Estimated by a model fitted to DFT

{"compound": "orthorhombic Ir2Si (100)/monoclinic ZrSe3 (001) stack", "method": "ML-r2SCAN+rVV10", "remark": "this method failed a lab check: work of separation", "work of separation W_sep [J/m²]": 1.9}
{"compound": "cubic ScS (100)/tetragonal Ta2B (101) stack", "method": "ML-r2SCAN+rVV10", "work of separation W_sep [J/m²]": 2.9}
{"compound": "rhombohedral GeTe (11-20)/tetragonal InGaAs2 (100) [zincblende (110)] stack", "method": "ML-r2SCAN+rVV10", "work of separation W_sep [J/m²]": 0.5}
{"compound": "Cmc21 Sr2Nb2O7(010) on Fddd Ag2SO4(011)", "method": "ML-r2SCAN+rVV10", "work of separation W_sep [J/m²]": 0.8}
{"compound": "cubic TlBr (100)/tetragonal Zr3GeO8 (001) stack", "method": "ML-r2SCAN+rVV10", "work of separation W_sep [J/m²]": 0.2}
{"compound": "cubic ScPt (110)/cubic Cu3Au (110) stack", "method": "ML-r2SCAN+rVV10", "work of separation W_sep [J/m²]": 2.9}
{"compound": "CoAl(110) on KBr(110) (rock salt structure)", "method": "ML-r2SCAN+rVV10", "remark": "this method failed a lab check: a work of adhesion's change between two substrates", "work of separation W_sep [J/m²]": 0.4}
{"compound": "hexagonal NbAu2 (10-10)/fergusonite NdNbO4 (010) stack", "method": "ML-r2SCAN+rVV10", "remark": "this method failed a lab check: work of separation", "work of separation W_sep [J/m²]": 2}
{"compound": "chalcopyrite CaGeN2 (110)/cubic ZnS (110) stack", "method": "ML-r2SCAN+rVV10", "work of separation W_sep [J/m²]": 1}
{"compound": "Cu (001)–PbWO4 (101) interface", "method": "ML-r2SCAN+rVV10", "remark": "this method failed a lab check: a work of adhesion's change between two substrates", "work of separation W_sep [J/m²]": 0.7}
{"compound": "tetragonal V5Si3 (101)/orthorhombic Cu3Ge (100) stack", "method": "ML-r2SCAN+rVV10", "work of separation W_sep [J/m²]": 3.2}
{"compound": "CoAl (110)–Mo2N (100) interface", "method": "ML-r2SCAN+rVV10", "remark": "this method has passed no lab check, and failed one on pairs that react", "work of separation W_sep [J/m²]": 3.5}
{"compound": "fcc Cu (100)/bcc Li (110) stack", "method": "ML-r2SCAN+rVV10", "work of separation W_sep [J/m²]": 2}
{"compound": "Ag(001) on NiSi(011) (MnP structure)", "method": "ML-r2SCAN+rVV10", "remark": "this method has passed no lab check, and failed one on pairs that react", "work of separation W_sep [J/m²]": 2.2}
{"compound": "orthorhombic Y3Ge5 (010)/rock-salt LiI (111) stack", "method": "ML-r2SCAN+rVV10", "remark": "this method failed a lab check: work of separation", "work of separation W_sep [J/m²]": 0.6}
{"compound": "pyrite-type PdAs2 (100)/cubic ScAl3 (100) stack", "method": "ML-r2SCAN+rVV10", "work of separation W_sep [J/m²]": 2.2}
{"compound": "tetragonal TaO2 (100)/tetragonal Ti2N (110) stack", "method": "ML-r2SCAN+rVV10", "work of separation W_sep [J/m²]": 2.6}
{"compound": "hexagonal TiSe (10-10)/cubic FeCo (110) stack", "method": "ML-r2SCAN+rVV10", "work of separation W_sep [J/m²]": 2.7}
{"compound": "tetragonal Cr5B3 (101)/tetragonal LaOF (100) stack", "method": "ML-r2SCAN+rVV10", "remark": "this method failed a lab check: work of separation", "work of separation W_sep [J/m²]": 1.6}
{"compound": "Nb(110) on ZrSiO4(100) (zircon structure)", "method": "ML-r2SCAN+rVV10", "remark": "this method failed a lab check: a work of adhesion's change between two substrates", "work of separation W_sep [J/m²]": 1.6}
{"compound": "cubic PrN (100)/orthorhombic Sr3GeO (010) stack", "method": "ML-r2SCAN+rVV10", "work of separation W_sep [J/m²]": 0.9}
{"compound": "cubic Xe (110)/chalcopyrite CuAlTe2 (001) stack", "method": "ML-r2SCAN+rVV10", "work of separation W_sep [J/m²]": 0.2}
{"compound": "bcc Na (110)/half-Heusler LiZnP (110) stack", "method": "ML-r2SCAN+rVV10", "remark": "this method failed a lab check: work of separation", "work of separation W_sep [J/m²]": 0.7}
{"compound": "Pt (001)–B-terminated MoB2 (0001) interface", "method": "ML-r2SCAN+rVV10", "remark": "this method has passed no lab check, and failed one on pairs that react", "work of separation W_sep [J/m²]": 4.6}